# Learned estimates of DFT results for materials that may not exist (not calculations)

## P2/c MgWO4(010) on Pbcn CaNb2O6(100)
ML-r2SCAN+rVV10 results
interfacial dipole: 2.09 eV

## Ir2Ag3Co6Ta3 [#63]
ML-r2SCAN results
imaginary part of the interband dielectric function at 1 eV: 40.6

## AuRh4Ti3 [#166]
ML-r2SCAN results
θD: 231 K

## CdHgAsI [#33]
ML-r2SCAN+rVV10 results
ΔHf (incl. SOC): -0.27 eV per atom

## Zr3Ti10In2Ge [R32]
ML-r2SCAN results
Young's modulus: 121 GPa

## AlN (000-1) with a Ca5Sb3 overlayer
ML-r2SCAN with HSE06 band edges results
remark: this method failed a lab check
Schottky barrier to the valence band: 3.11 eV

## AlPd6Y12 [#204]
ML-r2SCAN results
vl: 4.08 km/s

## P38H36 [#2]
ML-r2SCAN+rVV10 shifted to the HSE06 gap results
optical absorption coefficient for vertical transitions at a wavelength of 589 nm: 0.0 per μm

## orthorhombic lanthanum disulphide
ML-r2SCAN shifted to the HSE06 gap results
predicted absorption onset energy minus bandgap: 1.234 eV

## La0.58Bi0.42O1.186N0.209 glass
ML-r2SCAN+rVV10 results
remark: a learned potential made the glass
average bond distance: 2.399 angstrom

## Ga8Ba24As21P3 [#143]
ML-r2SCAN+rVV10 and r2SCAN results
IIR of the strongest band: 1429 km/mol

## KZnAlS3 [Cc], S vacancy, in the growth that favours it most
ML-r2SCAN with HSE06 band edges results
remark: further charges may be stable
formation energy (charge 0, Fermi level at VBM): 1.64 eV

## Rh3Pa2Y9Ce6 [#107]
ML-r2SCAN results
ħω_p,min: 1.25 eV

## RuCuFeZn3Hf4 [#1]
ML-r2SCAN results
C_abs/V of a small sphere in water (700–1350 nm): 4.73 μm²/μm³

## AuLa4Ge3 [#25]
ML-r2SCAN results
spectral reflectance R(λ) at 450 nm: 45.0 %

## Mg2Mn4In3N3 [C2/c]
ML-r2SCAN results
density ρ: 6.24 g/cm³